1. Ni5Ga3Sr10 (No. 189): ML-DFT-r2SCAN reflectivity (450 nm) 49.6 %
2. Cs2Cl2F (No. 12): ML-DFT-r2SCAN total magnetic moment per atom 0.001 μB/atom
3. NaIrO (Cmcm): ML-DFT-r2SCAN total magnetic moment per atom 0.000 μB/atom
4. HfAl2O5 (No. 62): ML-DFT-r2SCAN estimated smallest direct gap 4.90 eV
5. RbK2AsO3 (Pmmn), at 300 K: ML-DFT-r2SCAN κph 0.87 W/m-K
6. ZrNbC (No. 156): ML-DFT-r2SCAN lowest plasma frequency ωp 3.28 eV
7. Ni2Ru5Ti2Ta (No. 147): ML-DFT-r2SCAN cell volume per atom 13.7 A^3/atom
8. NiMgEr (No. 189): ML-DFT-r2SCAN E 61 GPa
9. MoCrLaCaO6 (No. 7): ML-r²SCAN+U bulk modulus 184 GPa
10. BaPtB2O6 (No. 148): ML-r²SCAN + SOC coefficient α of the SOC-induced valence-band spin splitting 0.0000 eV Å
11. Au2RhMg3Y3 (No. 189): ML-DFT-r2SCAN cohesive energy Ec including the spin-orbit interaction 4.01 eV/atom
12. ScAl8Cu4Si2Ni6 (No. 139): ML-DFT-r2SCAN density 5.74 g cm⁻³
13. TlRb3I4 (No. 139): ML-r²SCAN shifted to the HSE06 gap + SOC optical anisotropy Δn in the long-wavelength limit 0.0256
14. Zn2Ge7O16 (No. 117): ML-r²SCAN + SOC r2SCAN gap with SOC 2.93 eV
15. Zn14Ca10Se3O33 (No. 18), at 300 K: ML-DFT-r2SCAN CV/V 2.75 MJ/(m³ K)
16. Sn3Fe3Ti2P4 (No. 164): ML-DFT-r2SCAN density 6.08 g cm⁻³
17. AsP3H2N6 (No. 36): ML-r²SCAN + SOC hole-band spin splitting 0.20 meV
18. BaSc2As2 (P4/mbm): ML-DFT-r2SCAN reflectivity (550 nm) 32.0 %
19. BF3 (No. 63): ML-r²SCAN + SOC hole-band spin splitting 0.00 meV
20. Ba2OBrF (Cmme): ML-r²SCAN+rVV10 electron effective mass along the c axis 0.56 m₀
21. La2VSi2Ni2Pt4 (No. 1): ML-DFT-r2SCAN elastic stiffness C44 55.9 GPa
22. UBaNaN3 (No. 11): ML-DFT-r2SCAN estimated lowest direct bandgap including spin-orbit interaction 1.09 eV
23. Ca4SI4 (No. 12): ML-r²SCAN+rVV10 reflectivity (633 nm) 10.8 %
24. Co3Ni2Rh3 (Immm): ML-DFT-r2SCAN elastic stiffness C33 310 GPa